These calculated values have been blurred a little, so none is exact

[approximate HSE06 hybrid DFT] ZB GaAs, Si_As–Si_As complex: E_bind (neutral defects, positive means attraction) = -0.06 eV